Surrogate-model predictions

- monoclinic ZrTe3(001) deposited on cubic Ge(111): ML-predicted r²SCAN+rVV10 (remark: this method failed a lab check: work of separation) interfacial work of separation 0.7 J m⁻²
- Pnma Sb2Se3(100) on F-43m CuBr(110): ML-predicted r²SCAN+rVV10 interfacial work of separation 0.3 J m⁻²
- hexagonal FeSn(0001) deposited on hexagonal Hf3Al3C5(0001): ML-predicted r²SCAN+rVV10 interfacial work of separation 2.5 J m⁻²
- orthorhombic PbO(100) deposited on rhombohedral Cs2O(0001): ML-predicted r²SCAN+rVV10 interfacial work of separation 0.3 J m⁻²
- rock-salt NaI(100) deposited on tetragonal Rb2HgO2(001): ML-predicted r²SCAN+rVV10 interfacial work of separation 0.2 J m⁻²
- rhombohedral Bi(01-12) deposited on bcc Ta(110): ML-predicted r²SCAN+rVV10 interfacial work of separation 2.6 J m⁻²
- cubic Li2Se(111) deposited on rhombohedral InSe(0001): ML-predicted r²SCAN+rVV10 interfacial work of separation 0.3 J m⁻²
- P6/mmm TaB2(10-12) on I-42d CdSnAs2(100): ML-predicted r²SCAN+rVV10 (remark: this method failed a lab check: work of separation) interfacial work of separation 2.1 J m⁻²
- cubic CoSi(100) deposited on tetragonal PbClF(001): ML-predicted r²SCAN+rVV10 (remark: this method failed a lab check: work of separation) interfacial work of separation 0.5 J m⁻²
- La(001) coating on OsO2(101): ML-predicted r²SCAN+rVV10 (remark: this method has passed no lab check, and failed one on pairs that react) interfacial work of separation 4 J m⁻²
- α-Pa(110) deposited on orthorhombic KCuO2(110): ML-predicted r²SCAN+rVV10 (remark: this method failed a lab check: work of separation) interfacial work of separation 7.3 J m⁻²
- P-3m1 Sb2Te(0001) on Pmn21 Cu2MgSiS4(010): ML-predicted r²SCAN+rVV10 (remark: this method failed a lab check: work of separation) interfacial work of separation 0.3 J m⁻²
- tetragonal SrMoO4(001) deposited on tetragonal ZnSiAs2(100): ML-predicted r²SCAN+rVV10 interfacial work of separation 0.4 J m⁻²
- tetragonal CoPt(100) deposited on tetragonal CaMoO4(001): ML-predicted r²SCAN+rVV10 (remark: this method failed a lab check: work of separation) interfacial work of separation 1.4 J m⁻²
- Cmc21 WP2(021) on P4/mbm Ta3B2(110): ML-predicted r²SCAN+rVV10 interfacial work of separation 4 J m⁻²
- cubic BaMoO3(100) deposited on cubic PtAl(110): ML-predicted r²SCAN+rVV10 interfacial work of separation 2 J m⁻²